Machine-learning estimates for known or invented materials.

monolayer ZrNCl on Pd(111) was studied in ML-r2SCAN+rVV10 with HSE06 band edges (remark: this method failed a lab check), where its electron barrier equals 0.27 eV.
Within ML-r2SCAN+rVV10 with HSE06 band edges, the NbS2/PbI2 monolayer junction (remark: this method failed a lab check) is found to have an electron barrier of 1.93 eV.
Within ML-r2SCAN+rVV10 with HSE06 band edges, the Pb(110)/PtTe2 monolayer junction (remark: this method failed a lab check) is found to have an electron barrier of 0.63 eV.
Within ML-r2SCAN+rVV10 with HSE06 band edges, the NbN(100)/MoS2 monolayer junction (remark: this method failed a lab check) is found to have an electron barrier of 0.26 eV.